Estimates, from a fitted model

Columns: ML-estimated volume per atom [Å³]; ML-estimated Debye temperature [K]; ML-estimated formation enthalpy [eV/atom]; ML-estimated Young's modulus [gigapascals]
Li4Be3As3BrO12 is 12.22, 484, -2.22, 100
Ho2ScCoO6 is 11.49, 472, -3.29, 220
CaSb2Si2 is 26.0, 282, -0.36, 74
N8H4O4Sn is 11.18, 270, -0.19, 24
Cu2Mn0.3Zn0.7GeS4 is 19.01, 326, -0.58, 80
tetragonal NdTe0.95Zr0.05Cl [No. 129] is 27.1, 228, -2.10, 73
La2InSiO6 is 13.24, 415, -3.25, 150
GaH7N1.92Cl0.08F4 is 8.27, 412, -1.37, 46
TaPtGe is 15.66, 253, -0.51, 160
C7H8RbIN2O is 12.92, 210, -0.22, 13
AlP2MoS9 is 24.7, 228, -0.59, 26
ZrRu2S [Fm-3m] is 14.93, 333, -0.73, 210
AgSe3 is 24.5, 164, -0.01, 32
KMg4As3 is 25.0, 297, -0.77, 49
TiW2Se8Cl14O2 is 26.2, 150, -0.88, 18
hexagonal La5Sb3Br [No. 193] is 30.3, 195, -1.40, 77
YRu3 is 16.67, 274, -0.13, 150
Na6Ca1.9Sr0.1N4SO16 is 13.00, 366, -1.54, 43
ZrNi4P2 is 12.30, 455, -0.82, 230
LaSi3Sn4SbSe13 is 27.3, 184, -0.66, 37
KNbTe2O7 is 16.00, 291, -1.87, 67
K3Ca3AlP4 is 27.1, 301, -0.97, 46
YFe8Co8Si2Ge2 is 12.46, 432, -0.31, 210
AlMnF6 is 11.64, 458, -3.34, 90